Estimated by a model fitted to DFT

With ML-r²SCAN+rVV10, we obtain for the rhombohedral NiS(11-20)/trigonal Ti2O(01-11) interface an ideal work of separation (W_sep) of 3.02 J/m^2.
Calculations on Fm-3m Au(111) on P42/mnm CoGa3(111) with ML-r²SCAN+rVV10 yield an ideal work of separation (W_sep) of 2.31 J/m^2.
Calculations on the SnSe(100) [Pnma]/cubic Ar(110) interface with ML-r²SCAN+rVV10 yield an ideal work of separation (W_sep) of 0.15 J/m^2.
Calculations on the rock-salt GdSb(100)/hexagonal PrBr3(11-20) interface with ML-r²SCAN+rVV10 (remark: this method failed a lab check: work of separation) yield an ideal work of separation (W_sep) of 0.47 J/m^2.